Estimates, from a fitted model

Columns: ML-estimated volume per atom [Å³/atom]; ML-estimated Debye temperature [K]; ML-estimated shear modulus [GPa]; ML-estimated formation enthalpy [eV/atom]
K3Pr3Cr2S9 24 270 26.7 -1.7
GdH₅CSbO₄F 10.9 290 17.0 -1.5
TiH17O3N5 8.3 400 10.4 -0.64
PbH₇C₂SeMo₄ 11.1 290 33.3 -0.11
H4PbS2N6 13.2 210 7.4 0.23
CaTiSi₂O₇ 11.7 640 66 -3.3